Predictions of a model fitted to DFT for known or invented materials (not first-principles results).

We ran ML-r2SCAN+rVV10 on amorphous In0.65Ga0.18Zn0.12Sn0.05O1.465 (remark: a learned potential made the glass) and found that its Young's modulus is 109 GPa.
We ran ML-HSE06 on La2RuSi (space group R3m) and found that its estimated Eg is 0.00 eV.
When crystalline MoAgN2/Al2O3, with 2 O/nm² at the interface is calculated with ML-r2SCAN (remark: a learned potential made the glass; this method failed a lab check), the effective work function is 4.55 eV.
When SnNI (2L) is calculated with ML-r2SCAN+rVV10 (remark: this method failed a lab check), the work of adhesion is 0.234 J/m^2.
We ran ML-DD-RSH-CAM on Zr_La in lithium lanthanum yttrium oxide Li3La2YO6 (space group P21/c, No. 14) (remark: further charges may be stable) and found that its acceptor level (−/0) above Ev is 6.12 eV.
We ran ML-r2SCAN on paired Ir-on-Zn and Zn-on-Ir antisites in intermetallic NbIr4Zn3 (space group C2/m, No. 12) (charge: 0) and found that its defect formation energy E_form of a closely spaced antisite pair is 0.50 eV.
We ran ML-r2SCAN+rVV10 on Sr4In2Se2S5 (space group P4/mbm, No. 127) (absolute temperature 300 K) and found that its lattice thermal conductivity κ_pure of isotopically pure material is 1.24 W/(m K).
When W_Ta in magnesium tantalum nitride Mg2TaN3 (space group C2/m, No. 12) is calculated with ML-DD-RSH-CAM (remark: further charges may be stable), the donor level (0/+) above Ev is 1.79 eV.